Machine-learning estimates for materials that may not exist (not calculations)

Calculations on K(110) on WC-ended W2C(110) (ζ-Fe2N structure) with ML-r2SCAN+rVV10 (remark: this method failed a lab check) yield a separation work of 1.3 J/m^2.
Calculations on In and Te on each other's sites in TeRh2In (Fm-3m) (charge: 0) with ML-r2SCAN meta-GGA yield an antisite pair formation energy (nearby sites) of 0.7 eV.